These calculated values have been blurred a little, so none is exact

formula & symmetry & case & method & remark & result \\
\hline
4H-SiC & - & Ge_Si-Mg_Si pair & approximate HSE06 & - & position of the +1/0 level above the VBM 0.44 eV \\
HfO2 & Pca21 & F on O's site next to N on O's site & approximate HSE06 & - & binding energy (positive if they attract) (F_O(+1) + N_O(0) → F_O–N_O(+1)) 0.62 eV \\
zinc-blende GaAs & - & S_As-Zn_Ga complex & approximate HSE06 & - & binding energy with the Fermi level at mid-gap 0.61 eV \\
InGaZnO4 & P2/m & nearest-neighbour configuration of F on the O sublattice and Al on the Zn sublattice, an ordered alloy & approximate HSE06 & - & defect-pair binding energy for Al_Zn(+1) + F_O(+1) → Al_Zn–F_O(+2) -0.57 eV \\
baddeleyite (ZrO2) & - & interstitial F immediately neighbouring the Al_Zr substitutional defect & approximate HSE06 & Al_Zr–F_i(0) can rearrange into a lower defect; Al_Zr–F_i can rearrange into a lower defect; the host may rearrange around F_i(0); F_i can rearrange into a lower defect & neutral-state association energy 1.95 eV \\
B1 MgO & - & Li_Mg-Li_Mg pair & approximate HSE06 & - & equilibrium binding energy at mid-gap -0.66 eV \\
rutile SnO2 & - & V_O vacancy next to a H_i interstitial & approximate HSE06 & - & pair binding energy at total charge +3 -0.98 eV \\
bixbyite Y2O3 & - & vacancy of O next to interstitial H & approximate HSE06 & the atom fills the vacancy & E_B (neutral) 2.91 eV \\
ZrSiO4 & I41/amd & N on O's site next to N on O's site & approximate HSE06 & N_O–N_O(+4) may not be converged; the host may rearrange around N_O–N_O(+4); N_O(+5) can rearrange into a lower defect; N_O(+5) may not be converged; the host may rearrange around N_O(+5) & binding energy at E_F = the valence band's top -2.71 eV \\
2H-MoS2 & P63/mmc & F on S's site next to P on S's site & approximate HSE06 & - & defect-pair binding energy for F_S(+1) + P_S(-1) → F_S–P_S(0) 0.54 eV \\
wurtzite AlN & P63mc & nearest-neighbour configuration of the B-on-Al substitution and Hf at a site normally held by Al & approximate HSE06 & - & binding energy (attraction positive) for B_Al(0) + Hf_Al(0) → B_Al–Hf_Al(0) 0.34 eV \\
bulk 2H-WSe2 & - & N_Se-Nb_W pair & approximate HSE06 & - & binding energy for all-neutral constituents -0.14 eV \\